Q: What does ML-r²SCAN+rVV10 give for tetragonal Na14Li2MgZn7Si8Te32 (space group I-4)?
A: The me* is 0.65 m_e.

Task: estimate the ML-HSE06 + spin-orbit coupling result for Bi4Te3S3 (space group R3m).
Answer: me* 0.206 m_e